zinc orthoarsenite (Zn3As2O6) (P21/c, No. 14) was studied in ML-DFT (r2SCAN), where its electronic part of the relative permittivity (εel) equals 3.27.
A substitutional N impurity at the O site in RbAgLaNbO5 (P4/nmm, No. 129) was studied in ML-r2SCAN with HSE06 band edges (remark: further charges may be stable), where its (0/-) charge transition level above the VBM equals 1.00 eV.
Within ML-DFT (r2SCAN), Rh4CdZn4 (I4mm, No. 107) is found to have a resistivity ρ at 300 K of 10.6 μΩ·cm.
Within ML-r2SCAN+U, V3Cu2SbO12 (C2/m, No. 12) (remark: without LO-TO splitting) is found to have a top zone-centre optical mode of 962 1/cm.
Within ML-DFT (r2SCAN), the VPt–silicon (110) interface, with Sb segregation is found to have a specific interface energy γi of 0.39 J m⁻².
Within ML-DFT (r2SCAN), melt-quenched amorphous gallium titanium oxide (Ti/(Ga+Ti) = 0.43) (remark: a learned potential made the glass) is found to have a formation energy of -2.58 eV/atom.
Ca2BAsN4 (I-4, No. 82) was studied in ML-DFT (r2SCAN), where its E_f equals -0.85 eV/atom.
Within ML-r2SCAN+rVV10, melt-quenched amorphous Ge-Se-Ga (33 at.% Se and 19 at.% Ga, balance Ge) (remark: a learned potential made the glass) is found to have a formation energy of -0.15 eV/atom.
Within ML-DFT (r2SCAN), a-ZrO2 covered by manganese, interfacial oxygen 7 nm⁻² (remark: a learned potential made the glass) is found to have an unrelaxed work of adhesion of 2.84 J m⁻².
Within ML-DFT (r2SCAN), an isolated Nb solute atom in zirconium (Zr) (P63/mmc, No. 194) is found to have an impurity solution energy relative to its pure element of 0.69 eV.
Within ML-DFT (r2SCAN), potassium iodate (KIO3) (R3m, No. 160) is found to have a static dielectric constant of 8.4.
NaSbO3/SrSnO3 on BaZrO3(001) was studied in an ML model of a dielectric-dependent hybrid+SOC (remark: this method failed a lab check), where its VBM of the first layer relative to the second layer equals 0.29 eV.
Within ML-HSE06+SOC, ZnS0.9375Te0.0625/Al0.9375Ga0.0625P on GaP(110) (remark: this method failed a lab check) is found to have a CBM of the second layer relative to the first layer of -0.32 eV.
melt-quenched amorphous SiSrON (38.3 at.% Si, 3.8 at.% Sr, 13.3 at.% O and 44.6 at.% N) was studied in ML-DFT (r2SCAN) (remark: a learned potential made the glass), where its static dielectric constant equals 8.5.
a tantalum diboride (10-11) contact to scandium(III) sulfide (001) was studied in ML-r2SCAN+rVV10 with HSE06 band edges (remark: this method failed a lab check), where its n-SBH equals 0.24 eV.
Within ML-DFT (r2SCAN), a neutral Sr vacancy defect in Sr3Au3Ga (C2/m, No. 12) (under strontium-rich conditions) is found to have a formation energy E_f of 2.12 eV.